Estimates from a network trained on simulations for possibly hypothetical materials (not calculations):

1. crystalline TaZrN$_2$ in contact with amorphous Al$_2$O$_3$, with 2 interfacial O atoms per nm²: ML-r2SCAN meta-GGA (remark: a learned potential made the glass; this method failed a lab check) effective work function 5.10 eV
2. amorphous Co53Y47 oxynitride with 29% N: ML-r2SCAN meta-GGA (remark: a learned potential made the glass) static dielectric constant 18.5
3. HfNb$_5$Pd$_6$ [P$\bar{3}$m1]: ML-r2SCAN meta-GGA resistivity at 300 K 31.4 μΩ cm
4. CaMgO2 [P4/mmm]: ML-r2SCAN0 electronic permittivity 3.15
5. SiAsSe glass (atomic ratio Si:As:Se = 34:7:59): ML-r2SCAN+rVV10 (remark: a learned potential made the glass) Young's modulus 15.7 GPa
6. BiCoVO$_6$ [P$\bar{3}$1c]: ML-r2SCAN meta-GGA plasma frequency 1.86 eV
7. CuZn(110) on MgSiN2(100) (β-NaFeO2 structure): ML-r2SCAN+rVV10 with HSE06 band edges electron barrier 3.28 eV
8. GdH3 [P-3c1]: ML-r2SCAN meta-GGA mean electron effective mass 0.54 electron masses
9. a-SiO$_2$/a-HfO$_2$ interface with In–Dy oxide interlayer (cation ratio 75:25): ML-r2SCAN meta-GGA (remark: a learned potential made the glass; this method failed a lab check; the HfO2 is largely crystalline) threshold shift -0.197 V
10. SrLa$_7$Th$_8$C$_{16}$ [Pmmm]: ML-r2SCAN meta-GGA resistivity at 300 K 103 μΩ cm
11. YPt$_2$Au$_3$ [P6/mmm]: ML-r2SCAN, from the Fermi surface mean plasma frequency 4.67 eV
12. RhPd$_2$Ag [P4/mmm]: ML-r2SCAN meta-GGA predicted band gap 0.00 eV
13. AuAl$_2$(111)/1L MoSe$_2$ contact: ML-r2SCAN+rVV10 unrelaxed work of separation 0.61 J/m²
14. Ta$_4$Mo$_3$S$_{14}$ [R3]: ML-r2SCAN+rVV10 predicted band gap 0.00 eV
15. P$\bar{3}$m1 Ti$_2$O(01$\bar{1}$1)/Fd$\bar{3}$m YPt$_2$(110) junction: ML-r2SCAN+rVV10 (remark: this method failed a lab check) work of separation 3.36 J/m²
16. ThZn4Cd [F-43m], (110) surface: ML-r2SCAN meta-GGA surface energy 1.10 J/m²